Estimated by a model fitted to DFT

Calculations on In on Ti's site next to W on Ti's site in rutile TiO2 in P42/mnm with ML-estimated HSE06 (remark: shallow levels aren't counted) yield a ε(+1/0) above the valence band maximum of 2.71 eV.
With ML-predicted HSE06, we obtain for Pt at a site normally held by Si next to one Ti atom in place of a host C atom in 4H-SiC in P63mc (remark: shallow levels aren't counted) a ε(+1/0) referenced to the valence band edge of 1.09 eV.
With ML-predicted HSE06, we obtain for Sb at a site normally held by Si immediately neighbouring Re substituting for Si in alpha-quartz SiO2 in P3221 (remark: shallow levels aren't counted) a thermodynamic +2/+1 level above the valence band of 3.18 eV.
With estimated HSE06, we obtain for Li on Hf's site next to interstitial K in baddeleyite-type HfO2 (remark: shallow levels aren't counted) a transition level above valence band (+1/0) of 0.72 eV.